Estimated by a model fitted to DFT

wurtzite ZnO (P63mc), nearest-neighbour configuration of Ta substituting for Zn and an empty Zn lattice site
functional: ML-HSE06
remark: shallow levels aren't counted
transition level above valence band (+2/+1): 0.07 eV

rock-salt MgO, P_O with a neighbouring V_O, q = +1
functional: ML-estimated r2SCAN
migration energy: 3.12 eV

ZrO2 (P42/nmc), interstitial Ag atoms, q = +2, tetragonal
functional: estimated HSE06
long-range migration barrier: 1.9 eV

BN (F-43m), Ba on B's site next to Re on B's site
functional: ML-estimated HSE06
binding energy of the -2 complex: 0.06 eV

monoclinic HfO2, scandium replacing a hafnium atom next to an extra, interstitial potassium atom
functional: ML-predicted HSE06
binding energy (attraction positive) for Sc_Hf(-1) + K_i(+1) → Sc_Hf–K_i(0): 0.55 eV

tetragonal rutile SnO2, interstitial N adjacent to one Te atom in place of a host O atom
functional: ML-predicted HSE06
stabilization energy of the pair in Te_O(0) + N_i(0) → Te_O–N_i(0): 0.11 eV

monoclinic Ga2O3, H_i-Li_i complex
functional: estimated HSE06
binding energy with pair and constituents neutral: 0.03 eV

InGaZnO4 (P2/m), substitutional nitrogen on the oxygen sublattice beside iodine in place of one oxygen atom, an ordered alloy
functional: ML-estimated HSE06
binding energy (attraction positive) for I_O(+1) + N_O(-1) → I_O–N_O(0): 0.67 eV

silicon, Zn on Si's site next to interstitial Cl
functional: ML-HSE06
binding energy of the pair in charge state 0: 1.36 eV

wurtzite GaN, first-neighbour pair formed by a vacant N site and a single Si atom replacing Ga
functional: estimated HSE06
remark: shallow levels aren't counted
energy of the +2/+1 transition above the valence band top: 2.43 eV

β-Si3N4, nearest-neighbor pair of a vacancy on the nitrogen site and a tin atom occupying a silicon site
functional: ML-predicted HSE06
binding energy (positive if they attract) (Sn_Si(0) + v_N(+1) → Sn_Si–v_N(+1)): 1.68 eV

rhombohedral perovskite LaAlO3, nearest-neighbour pair of the K_i defect and P on the O sublattice
functional: estimated HSE06
binding energy (positive if they attract) (between neutral defects): 3.35 eV

GeO2, interstitial Br atoms in the +1 charge state, rutile
functional: ML-estimated r2SCAN
migration barrier: 0.63 eV

litharge-type SnO, silicon substituting for tin next to silicon substituting for tin
functional: surrogate HSE06
binding energy (positive if they attract) (Si_Sn(0) + Si_Sn(0) → Si_Sn–Si_Sn(0)): 0.16 eV

θ-Al2O3, Si_Al-Si_Al complex
functional: ML-estimated HSE06
binding energy at E_F = the valence band's top: -0.5 eV

InP, He_int, q = 0, zinc-blende
functional: estimated HSE06
migration energy: 0.78 eV

cubic diamond (C), complex of one P atom in place of a host C atom and substitutional Bi on the C site at nearest-neighbour separation
functional: estimated HSE06
binding energy (positive if they attract) (Bi_C(-1) + P_C(+1) → Bi_C–P_C(0)): 0.49 eV

Ge, Ni_Ge–V_Ge complex carrying total charge -1, diamond-cubic
functional: ML-predicted r2SCAN
migration barrier: 0.92 eV

SiGe, ordered as zinc blende (the real alloy is random), Ga at a site normally held by Si immediately neighbouring K substituting for Ge
functional: ML-predicted HSE06
energy lowering upon pairing, Ga_Si(-1) + K_Ge(-1) → Ga_Si–K_Ge(-2): 0.11 eV

CuAu-I ordered InGaAs2, substitutional P on the Ga sublattice beside substitutional P on the As sublattice, an ordered alloy
functional: estimated HSE06
equilibrium binding energy at the conduction band's bottom: 0.47 eV

4H-silicon carbide, beryllium-for-silicon substitution adjacent to a vanadium interstitial
functional: surrogate HSE
pairing energy ((Be_Si–vanadium_i)• from Be_Si′ + vanadium_i••, positive = bound): 3.71 eV

hexagonal La2O3, tin on the lanthanum site beside magnesium on the lanthanum site
functional: ML-estimated HSE06
binding energy of the pair in charge state 0: 0.35 eV

HfZrO4 (Pc), P-on-Zr substitution adjacent to the Zr monovacancy, an ordered alloy
functional: ML-estimated HSE06
binding energy associated with P_Zr(+1) + v_Zr(-1) → P_Zr–v_Zr(0): 1 eV

alpha-quartz SiO2 (P3221), nearest-neighbor pair of a Na_i interstitial and O on the Si site
functional: surrogate HSE06
binding energy for all-neutral constituents: 5.17 eV